Estimates from a network trained on simulations.

When Sn₂La₄Sr₂Te₉O in P1̄ is calculated with ML-r²SCAN+rVV10, the hole mass is 0.83 m_e. When calcium in iridium at 600 K is calculated with ML-DFT-r2SCAN, the free energy of segregation to grain boundaries is -1.50 eV. We ran ML-r²SCAN+rVV10 on VN(100)/1L BiOI and found that its unrelaxed work of separation is 0.39 J/m². We ran ML-RPBE on the (130) surface of Zr₃SiO in Cmcm and found that its adsorption energy of H by RPBE is -1.25 eV.